La6In2SiS14 (space group P4/mbm) was studied in ML-DFT-r2SCAN, where its ω_LO,max equals 535 cm⁻¹. Within ML-r2SCAN and HSE06, Ba10Ca7CuO18 (space group P21/m) is found to have an ω_LO,max of 554 cm⁻¹. Within ML-r2SCAN+U and HSE06, CoFeCl6 (space group P-1) is found to have an ω_LO,max of 360 cm⁻¹. Within ML-r2SCAN+rVV10 and r2SCAN, KLaZnTe3 (space group Cmcm) is found to have an ω_LO,max of 194 cm⁻¹.